Rough figures, taken from calculations and perturbed at random

monoclinic HfO2, La-W pair (La_Hf–W_Hf) / approximate HSE / binding energy of the complex (energy released on pairing) for La_Hf^1- + W_Hf^1- -> (La_Hf–W_Hf)^2- 0.19 eV